Within an ML model of the study of adsorption in HSE06+D4 (starting from r2SCAN's structures), the (211) L21 ScNi₂Ga surface is found to have a ΔE_ads(CH₃) at the HSE06-D4 level of -0.02 eV.

Within ML-r2SCAN, from the Fermi surface, rhombohedral Sc₂AsSe (space group R3̄m) is found to have an average Drude plasma frequency of 4.54 eV.